A fitted model's guesses for known or invented materials (not first-principles results).

ML-r²SCAN+rVV10 with HSE06 band edges gives Sn (100) on a Ga2O3 (100) (β-gallia structure) substrate an electron barrier of 0.50 eV.
ML-r²SCAN+rVV10 with HSE06 band edges gives Re (0001) on a Ta2O5 (110) (B-type pentoxide type) substrate an electron barrier of 1.57 eV.